Properties predicted by machine learning (not simulated directly)

According to ML-r2SCAN meta-GGA, amorphous Si–La–O (32.2 at.% Si, 1.3 at.% La and 66.4 at.% O) (remark: a learned potential made the glass) has an estimated E<sub>g</sub> (with band tails) of 5.0 eV.
According to ML-HSE06 hybrid DFT, amorphous GeSiTeSe (atomic ratio Ge:Si:Te:Se = 28:16:32:24) (remark: a learned potential made the glass) has an estimated band gap excluding tail states of 1.7 eV.
At the ML-HSE06 hybrid DFT level, amorphous La65Si22Al13 oxide (remark: a learned potential made the glass) shows an estimated E<sub>g</sub> (with band tails) of 5.3 eV.
According to ML-HSE06 hybrid DFT, amorphous GeSbTe (atomic ratio Ge:Sb:Te = 12:38:50) (remark: a learned potential made the glass) has an estimated band gap excluding tail states of 1.2 eV.